Output of a DFT surrogate for possibly hypothetical materials (not calculations).

Formula & Space group & Case & Functional & Remark & Result \\
\hline
MgGeP2 & I-42d & P on Ge's site & ML-r²SCAN with HSE06 band edges & further charges may be stable & trap level Et − Ev (0/−1) 1.90 eV \\
SrF2(111) with a Co(0001) overlayer & - & - & ML-r²SCAN+rVV10 with HSE06 band edges & - & Schottky barrier height for electrons 3.45 eV \\
a-Fe-B-P-Si (32 at.% B, 21 at.% P and 8 at.% Si, balance Fe) & - & - & ML-r2SCAN & a learned potential made the glass & density 5.65 g/cm3 \\
Al0.5Ga0.5N/In0.0625Al0.8125Ga0.125N on ZnO(10−10) & - & - & ML-HSE06 with spin–orbit coupling & this method failed a lab check & valence-band edge of Al0.5Ga0.5N above that of In0.0625Al0.8125Ga0.125N 0.15 eV \\
a-Si-W (28 at.% W, balance Si) & - & - & ML-r2SCAN & a learned potential made the glass & density 8.01 g/cm3 \\
P & P63/mmc & single silver impurity atom & ML-r²SCAN+rVV10 & - & enthalpy of solution from the pure element 1.27 eV \\
CdGaAsSe & R3m & vacancy on the Ga sublattice (V_Ga) & ML-r²SCAN+rVV10 with HSE06 band edges & further charges may be stable & trap level Et − Ev (+1/0) 0.57 eV \\
Nb2SbO6F (100) & Imma & from the bulk band edges & ML-HSE06 & - & IP 7.55 eV \\
C5H6N2OSe & P21/c & - & ML-GW (G0W0 from r²SCAN) & - & estimated E_gap 4.59 eV \\
wurtz-kesterite Li2CoSnS4 & - & - & ML-r2SCAN & - & Tr(κL)/3 of the isotopically pure material at room temperature (BTE, r2SCAN functional) 8.5 W/m-K \\
CsBr(110) (Pm-3m) on a Te2O5(001) (P21) substrate & - & - & ML-r²SCAN+rVV10 with HSE06 band edges & - & valence-band edge of CsBr above that of Te2O5 1.42 eV \\
La4Te7 & P-42m & - & ML-r2SCAN & - & formation energy -1.75 eV atom⁻¹ \\
a-Si-Ti-B-Na-O (cation ratio Si:Ti:B:Na = 47:22:17:14) & - & - & ML-r²SCAN+rVV10 & a learned potential made the glass & E_form -2.91 eV atom⁻¹ \\
K3NaCr2O8 & C2/c & - & ML-HSE06 & - & estimated E_gap 4.44 eV \\
Sc2Hf2O7 (010) & C2/m & from the bulk band edges & ML-r2SCAN & - & IP 6.54 eV \\
TiAu2Re & Immm & (112) surface & ML-r2SCAN & - & surface formation energy 1.62 J/m^2 \\
amorphous In42Te58 & - & - & ML-r²SCAN with HSE06's shift & a learned potential made the glass; this method failed a lab check & estimated Tauc gap 0.89 eV \\
amorphous Ag11Ge9Te80 & - & - & ML-r²SCAN+rVV10 & a learned potential made the glass & E_form 0.09 eV atom⁻¹ \\
a-Al17.9Hf15.2Si11.6O5N50.3 & - & - & ML-r²SCAN with HSE06's shift & a learned potential made the glass; this method failed a lab check & estimated Tauc gap 3.53 eV \\
LiV4OF11 & P1 & - & ML-r²SCAN+U & - & estimated E_gap 1.12 eV \\
Bi3ScO6 & R3 & - & ML-r²SCAN+rVV10 & - & formation energy -1.91 eV atom⁻¹ \\
amorphous NbTmO4 deposited on GaN & - & - & ML-r²SCAN with hybrid band edges & a learned potential made the glass; this method failed a lab check; 4f levels left out & conduction-band offset ΔEc (barrier for electrons) 1.05 eV \\
NdCdAsO & R-3m & - & ML-r2SCAN & - & bulk elastic modulus 86 GPa \\
Al(100) (Fm-3m)/PbTi3O7(001) (P21/m) interface & - & - & ML-r²SCAN+rVV10 & this method failed a lab check & ideal work of separation 1.24 J/m^2 \\